# Output of a DFT surrogate for materials that may not exist (not calculations)

| Formula | Symmetry | Method | Remark | Result |
|---|---|---|---|---|
| silicon(111)/iron germanide interface, with interfacial Ga | - | ML-r2SCAN with HSE06 band edges | this method failed a lab check | Schottky barrier height for electrons 0.52 eV |
| LuRhF7 | P21 | ML-r2SCAN meta-GGA | - | valence-band hole effective mass 19.6 m0 |